Estimates for ideal, clean interfaces

- cubic MgAg (100) on tetragonal Ca2ZnN2 (001): ML-r²SCAN+rVV10 (remark: this method failed a lab check: work of separation) work of separation W_sep 1 J m⁻²
- CsCl-type HoHg (100) on tetragonal Cu2ZnGeS4 (001): ML-r²SCAN+rVV10 (remark: this method failed a lab check: work of separation) work of separation W_sep 3.33 J m⁻²